ML-DFT-r2SCAN predicts that In3Tl6Mg2Sr4N6 (space group Imm2, #44) has a net magnetic moment of 0.00 μB per atom.
ML-r²SCAN+U gives Mg2Cd6NiF18 (magnesium cadmium nickel fluoride) (space group C2, #5) a net magnetic moment of 0.09 μB per atom.
ML-DFT-r2SCAN gives CsNbSe2 (cesium niobium selenide) (space group P63/mmc, #194) a net magnetic moment of 0.00 μB per atom.
ML-DFT-r2SCAN gives Hg6Cd6Zn5Mg16S33 (space group Cc, #9) a net magnetic moment of 0.00 μB per atom.
ML-DFT-r2SCAN predicts that the Pa-Cu-Pd compound PaCuPd (space group P-3m1, #164) has a net magnetic moment of 0.00 μB per atom.
ML-DFT-r2SCAN gives the Eu-La compound EuLa6 (space group Cmcm, #63) a net magnetic moment of 0.00 μB per atom.
ML-r²SCAN+U predicts that KSrAlO4 (potassium strontium aluminum oxide) (space group Pnma, #62) has a net magnetic moment of 0.00 μB per atom.
ML-DFT-HSE06 gives ZrHf2Li10Na5Sb9 (space group P63mc, #186) a net magnetic moment of 0.00 μB per atom.